Within ML-DFT-r2SCAN, Ca₃SrSi₂ (Pmc2₁) (remark: without LO-TO splitting) is found to have an ω_max(Γ) of 265 cm^-1.
Within ML-DFT-r2SCAN, potassium scandium molybdate (P3̄m1) (remark: without LO-TO splitting) is found to have an ω_max(Γ) of 999 cm^-1.
Within ML-DFT-r2SCAN, Sc₂BaS₃ (P3̄m1) (remark: without LO-TO splitting) is found to have an ω_max(Γ) of 338 cm^-1.
Fe₂Gd₂O₃S₂ (C2/m) was studied in ML-DFT-r2SCAN (remark: without LO-TO splitting), where its ω_max(Γ) equals 547 cm^-1.
FeLaCaO₄ (I4mm) was studied in ML-r2SCAN+U (remark: without LO-TO splitting), where its ω_max(Γ) equals 654 cm^-1.
Within ML-r2SCANh, Y₄Li₉C₂SBr₄Cl₇ (P6₃mc) (remark: without LO-TO splitting) is found to have an ω_max(Γ) of 669 cm^-1.
YSe4 (C2/c) was studied in ML-r2SCAN+rVV10 (remark: without LO-TO splitting), where its ω_max(Γ) equals 272 cm^-1.
Within ML-r2SCAN+U, Mg₅O₁₂ (P4/mmm) (remark: without LO-TO splitting) is found to have an ω_max(Γ) of 1198 cm^-1.
AuNa₃Se₂ (R3̄c) was studied in ML-DFT-r2SCAN (remark: without LO-TO splitting), where its ω_max(Γ) equals 267 cm^-1.
Within ML-DFT-r2SCAN, FeMn₂C (Pnma) (remark: without LO-TO splitting) is found to have an ω_max(Γ) of 651 cm^-1.
Within ML-DFT-r2SCAN, RuPtAgO₆ (P3̄1c) (remark: without LO-TO splitting) is found to have an ω_max(Γ) of 619 cm^-1.
CdZnSnTe4 (C2/c) was studied in ML-DFT-r2SCAN (remark: without LO-TO splitting), where its ω_max(Γ) equals 191 cm^-1.
Within ML-DFT-r2SCAN, Zn₄Ca₃Sr₃Ba₃ (P3m1) (remark: without LO-TO splitting) is found to have an ω_max(Γ) of 158 cm^-1.
KLa(CO3)2 (C2/c) was studied in ML-DFT-r2SCAN (remark: without LO-TO splitting), where its ω_max(Γ) equals 1538 cm^-1.
Within ML-r2SCAN+U, MnCdSiO₄ (Pnma) (remark: without LO-TO splitting) is found to have an ω_max(Γ) of 957 cm^-1.
Sn₃Cs₂Te₆P₄ (Ibam) was studied in ML-r2SCAN+rVV10 (remark: without LO-TO splitting), where its ω_max(Γ) equals 444 cm^-1.
Within ML-r2SCAN+U, Fe₂Bi₂O₅ (Cmce) (remark: without LO-TO splitting) is found to have an ω_max(Γ) of 603 cm^-1.
BCdGaTiO₆ (Cc) was studied in ML-r2SCANh (remark: without LO-TO splitting), where its ω_max(Γ) equals 1106 cm^-1.
Within ML-r2SCAN0, PdHgLaK₂F₉ (P1) (remark: without LO-TO splitting) is found to have an ω_max(Γ) of 524 cm^-1.
LuCu4In (F-43m) was studied in ML-DFT-r2SCAN (remark: without LO-TO splitting), where its ω_max(Γ) equals 260 cm^-1.
CaB₂TeO₆ (P1̄) was studied in ML-DFT-r2SCAN (remark: without LO-TO splitting), where its ω_max(Γ) equals 1365 cm^-1.
Within ML-DFT-r2SCAN, Cd₃Zn₉Mg₈Se₄O₁₆ (Pbam) (remark: without LO-TO splitting) is found to have an ω_max(Γ) of 651 cm^-1.
Cs₃ScSiAgSe₅ (R3m) was studied in ML-DFT-r2SCAN (remark: without LO-TO splitting), where its ω_max(Γ) equals 431 cm^-1.
Within ML-DFT-r2SCAN, Co2Hf3O8 (Cm) (remark: without LO-TO splitting) is found to have an ω_max(Γ) of 721 cm^-1.